In place of calculations or measurements, all entries below give a machine-learned model's estimate of what the named method would yield. Some random noise has been added.

Estimated best-site segregation energy (interface minus semiconductor interior) for a single Hf interstitial at the boundary between Si(100) and a film of a-Ta₀.₇La₀.₃O₂.₂ (remark: an idealized interface; a learned potential made the glass) (surrogate DFT-r2SCAN): -3.9 eV.
Our surrogate DFT-r2SCAN estimate of the segregation energy (energy change on moving the dopant from inside the semiconductor to its most stable interface site) for an extra Au atom between lattice sites located at the Si(110)/Sr₅Ge₃ (relaxed from COD 8101451) boundary (remark: an idealized interface) is -3.6 eV.
For a film of Cr(110) on NaF(001) (rock salt structure) with F impurities at 8.0e14 cm⁻² at the interface (remark: not checked against measurements), surrogate DFT-r2SCAN gives the work of adhesion (energy per area to part the interface into relaxed surfaces, leaving the impurity where the energy is lower) as 0.2 J/m2.
What does surrogate DFT-HSE06 give for the association energy for neutral pair from neutral constituents (energy cost of separating the pair) of a Fe–Fe defect pair (Fe_i–Fe_i) in alpha-quartz SiO2 (P3_221, No. 154)? 1.6 eV.
Q: What is the surrogate DFT-r2SCAN dopant segregation energy for the B_i defect in the interfacial region of Pt₂Si (ThH2 type)/Si(110) (remark: an idealized interface)? A: -2.7 eV.
Entry for the W_i defect added to a complex of one vacancy and three B on adjoining lattice sites in diamond cubic Si (Fd-3m): surrogate DFT-HSE06 capture energy (drop in energy on adding one neutral interstitial to the neutral cluster) = 4.5 eV.
The entry for Sr(001) on Zr-terminated ZrB₂(0001) (aluminium diboride structure) with 8.7e14 atoms/cm² of S where the two meet (remark: this method has passed no lab check, and failed one on pairs that react) records the surrogate r2SCAN+rVV10 relaxed film-substrate work of separation as about 0.99 J/m2.
In surrogate DFT-HSE06, the overall binding energy associated with a vacant site bordered by two Sn and one C in substitutional positions in Si (silicon) (remark: all defects neutral) is 2.23 eV.
The surrogate DFT-HSE06 functional places the total neutral-cluster binding energy for a single B2Bi2V defect in α-germanium at about 3.8 eV.
Property: binding energy (positive if they attract) (between neutral defects); system: a defect pair of sulfur on the oxygen site and a cobalt interstitial in O1 Zn1; surrogate DFT-HSE06 value: 0.3 eV.
As for interstitial Zn trapped by a vacancy with three Sn on neighbouring lattice sites in diamond cubic Si (Fd-3m) (remark: all defects neutral), the interstitial trapping energy with surrogate DFT-HSE06 comes out at 2.8 eV.
System: substitutional Zn complexed with substitutional B in diamond-cubic Ge (Fd-3m); functional: surrogate DFT-HSE06; association energy (positive if bound) for neutral pair from neutral constituents: 0.4 eV.
Here the interstitial-to-cluster binding energy for the complex formed when a single Zr interstitial joins a complex of one vacancy and two In on adjoining lattice sites in elemental silicon-I (remark: all defects neutral) is given by surrogate DFT-HSE06 as 2.0 eV.
For B-terminated ZrB₂(0001) (aluminium diboride structure) coated with Ru(0001), with H at 11.5 atoms per nm² at the boundary (remark: not checked against measurements), we find the surrogate DFT-r2SCAN interfacial work of separation to be 1.4 J/m2.
The value we adopt for the surrogate r2SCAN+rVV10 film-substrate work of separation (including relaxation, with the impurity remaining on the surface where it is more stable) of the Au(001)/IrSi(011) (MnP structure) stack with an amount of N equivalent to 0.57 ML between the layers (remark: this method has passed no lab check, and failed one on pairs that react) is 1.7 J/m2.
System: the Y₃Si₅/SiGe(100) interface with substitutional S (remark: an idealized interface); functional: surrogate DFT-r2SCAN; segregation energy (energy change on moving the dopant from inside the semiconductor to its most stable interface site): about -3.14 eV.
For the interfacial segregation energy for one Mn atom in an interstitial position placed at the Zr₅Ge₃-on-SiGe(110) interface (remark: an idealized interface), the surrogate DFT-r2SCAN value is about -2.1 eV.
The relaxed film-substrate work of separation for the Ni(001)/Y₂SiO₅(001) (X2 oxyorthosilicate structure) boundary decorated with 0.38 ML of P (remark: this method failed a lab check: a work of adhesion's change between two substrates), according to surrogate r2SCAN+rVV10, is about 1.05 J/m2.
